Within ML-r²SCAN+rVV10, amorphous Sc71Mg13Ga8Sn8 oxide (remark: a learned potential made the glass) is found to have a Young's modulus of 136 GPa.
Nb5Si3 on 4H-SiC(000-1) was studied in ML-DFT-r2SCAN, where its interfacial energy σ equals 2.45 J m⁻².
Within ML-r²SCAN+rVV10 with HSE06 band edges, Fm-3m MgO(100) on I4/mmm K2MgH4(001) is found to have a VBO (MgO relative to K2MgH4) of -0.94 eV.
Within ML-DFT-r2SCAN, Ti2BePt (space group P4/mmm, No. 123) is found to have a B_0 of 162 GPa.
a cubic Sc3InN(111)/spinel zinc chromite (111) Schottky contact was studied in ML-r²SCAN+rVV10 with HSE06 band edges (remark: this method failed a lab check), where its barrier height Φ_Bn equals 1.61 eV.
Within ML-DFT-r2SCAN, CsGeAt3 (space group R3m) (remark: without LO-TO splitting) is found to have a top zone-centre optical mode of 142 cm^-1.
The (100) surface of C5H13N3O4S (space group P-1) was studied in ML-r²SCAN+rVV10, where its γ_surf equals 0.18 J m⁻².
Within ML-r²SCAN+rVV10, Sc8Ge4Te3Se (space group I41/amd, No. 141) is found to have a shear elastic modulus of 49 GPa.